Machine-learning estimates for materials that may not exist

We ran ML-r2SCAN+rVV10 on amorphous La0.79Si0.21O1.49N0.08 (remark: a learned potential made the glass) and found that its elastic modulus (E) is 79 GPa.

When Bi1 Na1 Sr1 [P-62m, hexagonal] is calculated with ML-r2SCAN+rVV10, the effective hole mass is 0.34 m_e.

When amorphous Ta38Si32Ni30 (density 2.682 g/cm³) is calculated with ML-r2SCAN+rVV10 (remark: a learned potential made the glass), the ΔE_form is -0.18 eV per atom.

When Hf3Ta5O15 [P42/mnm] is calculated with ML-DFT (r2SCAN), the ΔEf is -3.13 eV per atom.

When the WN(10-10)/GdInO3(10-10) interface is calculated with ML-r2SCAN+rVV10 (remark: this method failed a lab check), the work per unit area to separate the interface into two free surfaces is 1.54 J m-2.

When CuZn(110) on top of β-NaFeO2-type LiGaO2(100) is calculated with ML-r2SCAN+rVV10 with HSE06 band edges, the n-type SBH is 1.79 eV.

We ran an ML model of a learned potential on amorphous Y2O3-Al2O3-SiO2 (29.1 mol% SiO2 and 25.6 mol% Al2O3, balance Y2O3) and found that its mass per unit volume is 4.15 g cm⁻³.

When the O31 Ti16 (100) surface [Imm2, orthorhombic] is calculated with ML-DFT (r2SCAN), the specific surface energy is 0.86 J m-2.